Estimates, from a fitted model

# ML-estimated band-gap energy [electron volts]; ML-estimated volume per atom V₀ [Å³ per atom]; ML-estimated shear modulus G [GPa]; ML-estimated relative permittivity; ML-estimated Debye temperature [K]
Sn0.94Si0.06MnO3 | 2.75, 11.79, 68, 14.5, 471
Sc1.85ZnNi0.15S4 | 1.92, 20.5, 33.1, 13.2, 366
Na5La3FeCl3O7 | 2.90, 16.89, 28.5, 13.3, 327
CdAlAsTe (R3m) | 1.85, 27.5, 24.7, 10.9, 230
Na2WSeO6 | 4.34, 14.11, 22.6, 8.4, 306
AgSbZrS4 | 1.52, 22.6, 18.2, 39.8, 215
Ag3BP4O9 | 3.96, 13.79, 16.6, 7.2, 270
K0.5Na0.5I | 5.60, 39.0, 7.0, 6.1, 142